| Compound | Symmetry | Functional | Single-crystal elastic constant C11 [GPa] |
|---|---|---|---|
| Li<sub>2</sub>VO(P<sub>2</sub>O<sub>7</sub>) | #100 | ML-r²SCAN+U | 183 |